{"formula": "FCl", "sg": "P6222", "xc": "ML-r²SCAN+rVV10", "B_0 [GPa]": 12.9}
{"formula": "Nd2Y4ZnSi10Ni12", "sg": "I-4m2", "xc": "ML-r2SCAN", "B_0 [GPa]": 139}
{"formula": "Ba2ScGaSe5", "sg": "Cmc21", "xc": "ML-r2SCAN", "B_0 [GPa]": 39.5}
{"formula": "Y3Ni8Rh", "sg": "R-3m", "xc": "ML-r2SCAN", "B_0 [GPa]": 148}